Fe6AlSi [Fm-3m] was studied in ML-DFT (r2SCAN), where its plasma frequency equals 4.78 eV.

Sc2SiTe5 [C2/m] was studied in ML-DD-r2SCANH with spin-orbit coupling, where its predicted energy gap equals 0.96 eV.

La0.78Mg0.22Ox glass was studied in an ML model of a learned potential, where its ρ equals 5.51 g/cm^3.

Within ML-DFT (r2SCAN), Al6La4Ni7Pt [Cmmm] (remark: without LO-TO splitting) is found to have a highest Γ-point phonon frequency of 349 cm⁻¹.